Estimated by a model fitted to DFT

We ran ML-estimated HSE06 on Ga replacing an Y atom paired with a Li interstitial in cubic Y2O3 (Ia-3) and found that its energy released by the reaction Ga_Y(0) + Li_i(+1) → Ga_Y–Li_i(+1) is 0.5 eV.